Neural-network predictions for materials that may not exist

Formula; Method; Remark; Φ_m,eff [eV]
amorphous zirconia/CoRu interface; ML-DFT-r2SCAN; "a learned potential made the glass; this method failed a lab check"; 4.5